Surrogate-model predictions

zinc-blende CdTe, N interstitial next to Mg at a site normally held by Cd
functional: estimated HSE06
pair binding energy at total charge +1: 0.36 eV